ML estimates (not simulated directly).

[ML-DFT (r2SCAN)] Na6Tl7Co8Rh7S25 (P-1): valence-band hole effective mass = 5 m_0
[ML-DFT (r2SCAN)] NaGeTaO5 (C2/c): valence-band hole effective mass = 3 m_0
[ML-r2SCAN+rVV10] Ba3Cd2Ge5I14 (Pmna): valence-band hole effective mass = 0.9 m_0
[ML-DFT (r2SCAN)] Cs2Hf2O5 (C2/m): valence-band hole effective mass = 4 m_0
[ML-r2SCAN+U] NiHfUO6 (P-31c): valence-band hole effective mass = 3 m_0
[ML-r2SCAN+rVV10] Rb2PbHfTe4 (P2/m): valence-band hole effective mass = 0.4 m_0
[ML-r2SCAN+U] CuMn2(PO4)2 (P-1): valence-band hole effective mass = 6 m_0
[ML-r2SCAN+rVV10] NH4B11O16(OH)2 (C2/c): valence-band hole effective mass = 12 m_0